Values estimated by a neural network (not calculations).

Crystal	Space group	System	Theory	Valence band maximum below the vacuum level [eV]
Bi4MnS7	C2/m	(31-1) surface, from the bulk band edges	ML-HSE06	5.23
Ba2ZnMoO6	Fm-3m	(110) surface, from the bulk band edges	ML-HSE06	7.00
AgInS2	Pna21	(110) surface, from the bulk band edges	ML-HSE06	6.56
Li2Fe(CO3)2	P21/c	(11-2) surface, from the bulk band edges	ML-HSE06	5.62
MgZnS2	P3m1	(11-20) surface, from the bulk band edges	ML-r²SCAN	6.40
AgSi$_{2}$P$_{3}$(11$\bar{2}$0) surface	P$\bar{6}$	from the bulk band edges	ML-r²SCAN	4.99
Mg2PtO4	P4322	(100) surface, from the bulk band edges	ML-r²SCAN	5.51
Ge$_{4}$TeS$_{3}$(110) surface	Pmn2$_{1}$	from the bulk band edges	ML-HSE06	4.89